In place of calculations or measurements, all entries below give a machine-learned model's estimate of what the named method would yield. Some random noise has been added.

Note on one Zn atom in place of a host Si atom located at the Si(111)/Sc5Si3 boundary (remark: an idealized interface): segregation energy (minimum dopant energy over interface sites minus its energy within the semiconductor) with ML-predicted r2SCAN is about -1.7 eV.
What does ML-predicted r2SCAN give for the interfacial segregation energy (energy at the preferred interface site, taking the semiconductor interior as zero) of H at an interstitial site at the Ge(110) face beneath a layer of Ti5Si3 (Mn5Si3 type) (remark: an idealized interface)? about -1.89 eV.
With ML-predicted r2SCAN, the bulk-to-interface transfer energy (dopant energy at the best interface site minus that in the semiconductor) for Se on a host lattice site placed at the amorphous Hf0.6Mg0.4O1.6-on-Si(001) interface (remark: an idealized interface; a learned potential made the glass) is -0.75 eV.
For a system consisting of an extra S atom between lattice sites located at the Si(001)/amorphous ErLaO3 boundary (remark: an idealized interface; a learned potential made the glass), the ML-predicted r2SCAN segregation energy (energy change on moving the dopant from inside the semiconductor to its most stable interface site) is -2.6 eV.
For the S_i defect at the SiGe(110) face beneath a layer of Tl (remark: an idealized interface), ML-predicted r2SCAN gives the interfacial segregation energy as -3.11 eV.
With exchange and correlation described by ML-predicted r2SCAN, the dopant segregation energy (positive if the dopant prefers the semiconductor interior to every interface site) for an interstitial Zr atom where Lu meets SiGe(110) (remark: an idealized interface) is -2.3 eV.
Question: For substitutional Ge on the Si site at the interface of amorphous Ga0.9Al0.1O1.5 on Si(001) (remark: an idealized interface; a learned potential made the glass), what is the best-site segregation energy (interface minus semiconductor interior) in ML-predicted r2SCAN? Answer: about 0.0 eV.
